Surrogate-model predictions

- GaN, Sc_{Ga}–O_{i} center: ML-HSE06 binding energy (positive if they attract) (between neutral defects) 0.56 eV
- 4H-SiC [P63mc], In_{Si}–V_{Si} center: estimated HSE06 (remark: shallow levels aren't counted) transition level above valence band (0/-1) 1.02 eV